Machine-learning estimates, not calculations

Calculations on tin interstitial migration in zircon-type ZrSiO$_4$ (space group I4$_1$/amd, no. 141) (charge state +4) with estimated HSE06 yield a migration barrier of 1.33 eV.
With ML-predicted r2SCAN, we obtain for vacancy-assisted diffusion of substitutional gallium on silicon sites in diamond-cubic elemental silicon (space group Fd$\bar{3}$m, no. 227) (charge state -2) a migration barrier of 1.11 eV.
With ML-estimated r2SCAN, we obtain for boron interstitial migration in rhombohedral yttrium oxide fluoride (space group R$\bar{3}$m, no. 166) (charge state +1) a migration barrier of 1.07 eV.
With ML-HSE06, we obtain for vacancy-assisted diffusion of substitutional germanium on magnesium sites in rock-salt magnesia (space group Fm$\bar{3}$m, no. 225) (charge state -2) a migration barrier of 2.26 eV.
With surrogate r2SCAN, we obtain for vacancy-assisted diffusion of substitutional lutetium on indium sites in zinc-blende indium(III) phosphide (space group F$\bar{4}$3m, no. 216) (charge state -3) a migration barrier of 1.74 eV.
With ML-HSE06, we obtain for calcium interstitial migration in zinc-blende cadmium(II) telluride (space group F$\bar{4}$3m, no. 216) (charge state +2) a migration barrier of 0.95 eV.
Calculations on manganese interstitial migration in ordered zinc-blende GeSi (space group F$\bar{4}$3m, no. 216) (charge state +2) with ML-estimated HSE06 yield a migration barrier of 0.79 eV.
With ML-estimated r2SCAN, we obtain for vacancy-assisted diffusion of substitutional cobalt on silicon sites in 4H-carborundum (space group P6$_3$mc, no. 186) (charge state +1) a migration barrier of 5.19 eV.
With surrogate r2SCAN, we obtain for vacancy-assisted diffusion of substitutional sulfur on molybdenum sites in bcc molybdenum (space group Im$\bar{3}$m, no. 229) a migration barrier of 1.42 eV.
Calculations on vanadium interstitial migration in zinc-blende ZnTe (space group F$\bar{4}$3m, no. 216) (charge state +1) with surrogate r2SCAN yield a migration barrier of 0.96 eV.
Calculations on vanadium interstitial migration in zinc-blende aluminium arsenide (space group F$\bar{4}$3m, no. 216) (charge state -1) with ML-r2SCAN yield a migration barrier of 1.3 eV.
Calculations on bismuth interstitial migration in anatase titania (space group I4$_1$/amd, no. 141) (charge state +5) with ML-r2SCAN yield a migration barrier of 2.07 eV.
Calculations on oxygen interstitial migration in zinc-blende gallium(III) arsenide (space group F$\bar{4}$3m, no. 216) (charge state 0) with ML-estimated r2SCAN yield a migration barrier of 1.98 eV.
With estimated r2SCAN, we obtain for helium interstitial migration in fcc gold (space group Fm$\bar{3}$m, no. 225) a migration barrier of 0.16 eV.
Calculations on calcium interstitial migration in ordered crystalline indium gallium zinc oxide (space group P2/m, no. 10) (charge state +2) with ML-estimated r2SCAN yield a migration barrier of 1.18 eV.
With surrogate r2SCAN, we obtain for ruthenium interstitial migration in zinc-blende boron monoarsenide (space group F$\bar{4}$3m, no. 216) (charge state +2) a migration barrier of 2.47 eV.
Calculations on selenium interstitial migration in zinc-blende ZnS (space group F$\bar{4}$3m, no. 216) (charge state +4) with ML-predicted HSE06 yield a migration barrier of 1.79 eV.
Calculations on vacancy-assisted diffusion of substitutional iron on tin sites in rutile stannic oxide (space group P4$_2$/mnm, no. 136) (charge state -3) with ML-HSE06 yield a migration barrier of 2.74 eV.
Calculations on vacancy-assisted diffusion of substitutional chlorine on oxygen sites in monoclinic zirconium oxide (space group P2$_1$/c, no. 14) (charge state -1) with estimated HSE06 yield a migration barrier of 3 eV.
With ML-predicted HSE06, we obtain for Mn migration by the interstitial mechanism in ZnSe (space group F-43m) (zinc-blende, charge 0) a migration barrier of 0.42 eV.
With surrogate r2SCAN, we obtain for Mo migration by the interstitial mechanism in LaAlO3 (space group R-3c) (rhombohedral, charge +2) a migration barrier of 1.6 eV.
Calculations on vacancy-assisted diffusion of substitutional niobium on germanium sites in rutile germanium oxide (space group P4$_2$/mnm, no. 136) (charge state -3) with ML-r2SCAN yield a migration barrier of 3.26 eV.
With ML-r2SCAN, we obtain for vanadium interstitial migration in hexagonal lanthanum(III) oxide (space group P$\bar{3}$m1, no. 164) (charge state 0) a migration barrier of 1.24 eV.
Calculations on Si migration by the vacancy mechanism in CaF2 (space group Fm-3m) (fluorite-type, on Ca's site, paired with a vacancy of Ca, charge -2) with estimated r2SCAN yield a migration barrier of 1.7 eV.
With estimated r2SCAN, we obtain for nitrogen interstitial migration in bixbyite yttrium(III) oxide (space group Ia$\bar{3}$, no. 206) (charge state +1) a migration barrier of 1.82 eV.
Calculations on zinc interstitial migration in cuprite dicopper oxide (space group Pn$\bar{3}$m, no. 224) (charge state 0) with ML-HSE06 yield a migration barrier of 0.45 eV.
With ML-r2SCAN, we obtain for Fe migration by the interstitial mechanism in C (space group Fd-3m) (diamond-cubic, charge 0) a migration barrier of 1.25 eV.
Calculations on beryllium interstitial migration in bulk 2H-tungsten(IV) selenide (space group P6$_3$/mmc, no. 194) (charge state +2) with surrogate r2SCAN yield a migration barrier of 0.93 eV.
With estimated HSE06, we obtain for vacancy-assisted diffusion of substitutional arsenic on oxygen sites in monoclinic hafnium dioxide (space group P2$_1$/c, no. 14) (charge state -1) a migration barrier of 3.42 eV.
Calculations on vacancy-assisted diffusion of substitutional nickel on germanium sites in diamond-cubic germanium (space group Fd$\bar{3}$m, no. 227) (charge state 0) with ML-estimated HSE06 yield a migration barrier of 1.03 eV.
With surrogate r2SCAN, we obtain for carbon interstitial migration in β-trisilicon tetranitride (space group P6$_3$/m, no. 176) (charge state -2) a migration barrier of 1.01 eV.
With ML-estimated r2SCAN, we obtain for vacancy-assisted diffusion of substitutional tungsten on aluminum sites in corundum aluminium oxide (space group R$\bar{3}$c, no. 167) (charge state 0) a migration barrier of 3.01 eV.